Estimates, from a fitted model

For each compound: ML-estimated optical dielectric constant; ML-estimated fundamental band gap [electron volts]; ML-estimated Debye temperature θ_D [kelvins]; ML-estimated compression modulus [GPa]
CoCl: 4.46 2.5 216 30
Tl₁.₉In₀.₁O₃: 6.5 2.3 256 150
Cu₂ZnSnS₃.₀₈Se₀.₉₂: 7.7 1.4 290 68
Pb₁.₈₃Mg₀.₁Nb₁.₉O₆.₃₉: 5.8 3.4 306 90
ZnBr: 4.16 3.5 158 19
HfF₃.₄Cl₀.₆: 2.56 6.9 317 80
Mg₀.₈₂Ni₀.₁₈Fe₂O₄: 4.76 2.0 589 180